ML estimates for materials that may not exist:

With ML-r2SCAN+rVV10, we obtain for Ac1 I1 Se1 in Pmmn a hole mass of 1.27 mₑ. Calculations on B2 RbF with ML-DFT (r2SCAN) yield a shear elastic modulus of 17.8 GPa. Calculations on Mn7 P12 S48 W1 in P1 with ML-r2SCAN+U yield an enthalpy of formation of -0.41 eV atom⁻¹. With ML-hybrid DFT (HSE06), we obtain for a F8 Pb3(010) slab in P2<sub>1</sub>/c (from the bulk band edges) a valence band maximum below the vacuum level of 8.62 eV. With ML-r2SCAN+rVV10, we obtain for amorphous Hf<sub>63</sub>N<sub>37</sub> (density 2.279 g/cm³) (remark: a learned potential made the glass) a formation energy of -1.26 eV atom⁻¹. Calculations on the SnO<sub>2</sub>(100)/RuAl(110) interface with ML-r2SCAN+rVV10 with HSE06 band edges yield an n-type barrier height of -0.36 eV. Calculations on an Y<sub>Hg</sub> center in Cu2 Hg1 Se1 Si1 Te3 in Cm with ML-DD-RSH-CAM (remark: further charges may be stable) yield a donor level (+/0) above E<sub>v</sub> of 0.83 eV. Calculations on the LaAlO<sub>3</sub>(10−14)/Sn(100) interface with ML-r2SCAN+rVV10 with HSE06 band edges yield an n-type barrier height of 1.38 eV.